# Predictions of a model fitted to DFT for possibly hypothetical materials (not calculations)

ML-r2SCAN+rVV10 with HSE06 band edges run on VS₂–1L SnS interface (remark: this method failed a lab check) finished: electron barrier = 1.8 eV
ML-r2SCAN+rVV10 with HSE06 band edges run on monolayer arsenene on Ru(0001) (remark: this method failed a lab check) finished: electron barrier = 0.9 eV